Estimated by a model fitted to DFT

h-BN, Y-on-B substitution and the N monovacancy side by side by ML-HSE06 -> pair binding energy for a Fermi level at mid-gap 3.51 eV
sinoite (Si2N2O), vacancy of N next to interstitial Be by ML-estimated HSE06 (remark: shallow levels aren't counted) -> 0/-1 level, VBM-referenced 4.93 eV
Y2O3, K on Y moving with a neighbouring V_Y [-5], bixbyite by estimated HSE06 -> diffusion barrier 2.5 eV
c-Si, Bi occupying one Si site and Sc at a site normally held by Si on neighbouring sites by ML-estimated HSE06 (remark: shallow levels aren't counted) -> transition level above valence band (+1/0) 0.02 eV